Surrogate-model predictions

estimated r²SCAN+rVV10 predicts that TmAu(110) (Pm-3m) covered by MgPd(100) (Pm-3m) has an interfacial work of separation of 2.83 J/m2.
estimated r²SCAN+rVV10 gives Rb2TeCl6(111) (Fm-3m) covered by SmSI(0001) (R-3m) an interfacial work of separation of 0.17 J/m2.
estimated r²SCAN+rVV10 predicts that the Tl(0001)–Ni2B(112) (CuAl2 type) interface (remark: this method has passed no lab check, and failed one on pairs that react) has an interfacial work of separation of 2.02 J/m2.
estimated r²SCAN+rVV10 predicts that CdSnAs2(101) (I-42d) covered by SiC(110) (F-43m) has an interfacial work of separation of 1.01 J/m2.
estimated r²SCAN+rVV10 gives Nb(110) on VSi2(0001) (C40 structure) (remark: this method has passed no lab check, and failed one on pairs that react) an interfacial work of separation of 4.63 J/m2.
estimated r²SCAN+rVV10 gives DyH2(110) (Fm-3m) covered by Co2MnGe(100) (Fm-3m) an interfacial work of separation of 2.72 J/m2.
estimated r²SCAN+rVV10 predicts that Pr2O3(110) (Ia-3) covered by Si3Ge(112) (P-4m2) [diamond structure (110)] has an interfacial work of separation of 1.98 J/m2.
estimated r²SCAN+rVV10 predicts that TiAl3(112) (I4/mmm) covered by SmRh(110) (Pm-3m) has an interfacial work of separation of 2.9 J/m2.
estimated r²SCAN+rVV10 predicts that P-3m1 PtS2(0001) on P213 FeSi(100) has an interfacial work of separation of 1.58 J/m2.
estimated r²SCAN+rVV10 predicts that the Ir(111)–MoN(10−10) (δ-MoN type) interface (remark: this method has passed no lab check, and failed one on pairs that react) has an interfacial work of separation of 3.05 J/m2.
estimated r²SCAN+rVV10 predicts that Ba3TiS5(001) (I4/mcm) covered by Pt(100) (Fm-3m) (remark: this method failed a lab check: work of separation) has an interfacial work of separation of 1.73 J/m2.
estimated r²SCAN+rVV10 gives Cmme Pb2OClF(010) on P4/nmm BaZrN2(001) an interfacial work of separation of 0.43 J/m2.
estimated r²SCAN+rVV10 predicts that PtAs2(100) (Pa-3) covered by BaCeO3(010) (Pnma) has an interfacial work of separation of 1.14 J/m2.
estimated r²SCAN+rVV10 gives YPd3(110) (Pm-3m) covered by Nb(110) (Im-3m) an interfacial work of separation of 3.95 J/m2.
estimated r²SCAN+rVV10 predicts that CuGaSe2(101) (I-42d) covered by SmRh(110) (Pm-3m) (remark: this method failed a lab check: work of separation) has an interfacial work of separation of 1.91 J/m2.
estimated r²SCAN+rVV10 gives Cs2O(0001) (R-3m) covered by Zr5Al3C(0001) (P63/mcm) (remark: this method failed a lab check: work of separation) an interfacial work of separation of 0.51 J/m2.
estimated r²SCAN+rVV10 predicts that Cmcm LaRh(010) on Pnma SrCaGe(001) (remark: this method failed a lab check: work of separation) has an interfacial work of separation of 1.13 J/m2.
estimated r²SCAN+rVV10 gives TaBO4(100) (I41/amd) covered by Ti5Al2C3(0001) (R-3m) (remark: this method failed a lab check: work of separation) an interfacial work of separation of 3.3 J/m2.
estimated r²SCAN+rVV10 gives Cs2O(0001) (R-3m) covered by TbTe(100) (Fm-3m) (remark: this method failed a lab check: work of separation) an interfacial work of separation of 0.32 J/m2.
estimated r²SCAN+rVV10 predicts that I4/mmm Sr4P2O(110) on Pna21 MgGeN2(100) has an interfacial work of separation of 0.93 J/m2.
estimated r²SCAN+rVV10 gives Pt3Ge(101) (I4/mcm) covered by Au(110) (Fm-3m) an interfacial work of separation of 2.53 J/m2.
estimated r²SCAN+rVV10 predicts that Nb2C(100) (Pnma) covered by TaB2(10-12) (P6/mmm) has an interfacial work of separation of 3.89 J/m2.
estimated r²SCAN+rVV10 gives CaF2(111) (Fm-3m) covered by Ti2AlN(0001) (P63/mmc) (remark: this method failed a lab check: work of separation) an interfacial work of separation of 0.76 J/m2.
estimated r²SCAN+rVV10 predicts that Mg(0001) (P63/mmc) covered by La2BiO2(103) (I4/mmm) has an interfacial work of separation of 0.9 J/m2.